# Estimates from a network trained on simulations for possibly hypothetical materials

compound  symmetry  method  estimated energy gap [eV]
Zn4Y2O7  C2, monoclinic  ML-HSE06  3.5